Estimated by a model fitted to DFT

monoclinic HfO2 in P21/c, Si on the Hf site paired with Te replacing an O atom
functional: ML-estimated HSE06
remark: shallow levels aren't counted
transition level for +2/0 relative to the VBM: 2.12 eV

HfZrO4 in Pc, Zn-on-Zr substitution in the first coordination shell of Al on the Zr sublattice, an ordered alloy
functional: ML-estimated HSE06
remark: shallow levels aren't counted
0/-1 ionization level above the VBM: 0.97 eV

4H-SiC, complex of F at a site normally held by C and Cl substituting for C at nearest-neighbour separation
functional: surrogate HSE06
remark: shallow levels aren't counted
ε(+4/+3) above the valence band maximum: 1.18 eV

hexagonal GaN, interstitial Cu next to interstitial H
functional: surrogate HSE06
remark: shallow levels aren't counted
transition level above valence band (+2/0): 2.14 eV

monoclinic Ga2O3, nearest-neighbor pair of an extra, interstitial chlorine atom and zirconium replacing a gallium atom
functional: ML-HSE06
remark: shallow levels aren't counted
location of ε(+1/0) above the valence band edge: 2.97 eV

silicon, interstitial Li directly beside As at a site normally held by Si
functional: ML-predicted HSE06
remark: shallow levels aren't counted
+2/0 thermodynamic level (from VBM): 0.89 eV

monoclinic ZrO2, nearest-neighbor pair of In substituting for Zr and Cl substituting for O
functional: ML-predicted HSE06
remark: shallow levels aren't counted
location of ε(-1/-2) above the valence band edge: 4.99 eV

diamond (C), nearest-neighbor pair of a Cu interstitial and a Cl atom at an interstitial site
functional: surrogate HSE06
remark: shallow levels aren't counted
thermodynamic charge transition level (0/-1) from the valence band: 4.92 eV

bixbyite Sc2O3, Sc vacancy and a vacancy left by a missing Sc atom side by side
functional: ML-HSE06
remark: shallow levels aren't counted
ε(-2/-3) above the valence band maximum: 2.2 eV

cubic GaAs, one Hf atom in place of a host Ga atom with Na at a site normally held by Ga as its nearest neighbour
functional: ML-HSE06
remark: shallow levels aren't counted
ε(0/-1) above the valence band maximum: 0.07 eV

sapphire (Al2O3), O vacancy next to the Ta-on-Al substitution
functional: surrogate HSE06
remark: shallow levels aren't counted
location of ε(-3/-4) above the valence band edge: 7.91 eV

2H-WSe2, single W vacancy immediately neighbouring the Li interstitial
functional: estimated HSE06
remark: shallow levels aren't counted
(-1/-2) level measured from the valence band maximum: 0.88 eV

2H-AlN, In at a site normally held by Al adjacent to Ca substituting for Al
functional: estimated HSE06
remark: shallow levels aren't counted
(+1/0) level measured from the valence band maximum: 0.49 eV

α-quartz SiO2, 1NN complex of substitutional Nb on the Si site with Al occupying one Si site
functional: ML-estimated HSE06
remark: shallow levels aren't counted
(0/-1) level measured from the valence band maximum: 5.65 eV

hexagonal La2O3 in P-3m1, Ca on the La site next to an extra, interstitial Cu atom
functional: ML-predicted HSE06
remark: shallow levels aren't counted
ε(+2/+1) above the valence band maximum: 0.65 eV

bulk 2H-MoS2, complex of Ga substituting for Mo and Nb on the Mo site
functional: ML-estimated HSE06
remark: shallow levels aren't counted
0/-1 level, VBM-referenced: 0.11 eV